Estimated by a model fitted to DFT

ML-predicted HSE06 run on baddeleyite (ZrO2), In on the Zr sublattice in the first coordination shell of substitutional Ca on the Zr site finished: neutral complex dissociation energy = 0.82 eV
estimated HSE06 run on bulk hexagonal BN, N atom occupying a B site next to Ti at a B site finished: fixed-charge binding energy for N_B(+1) + Ti_B(+1) → N_B–Ti_B(+2) = -0.38 eV
estimated r2SCAN run on SiC, +3 state of substitutional Re on the Si sublattice diffusing with a Si vacancy, 4H finished: diffusion barrier = 5.13 eV
surrogate HSE06 run on diamond cubic Si (space group Fd-3m), N on Si's site next to interstitial Co finished: binding energy of the neutral pair = 1.74 eV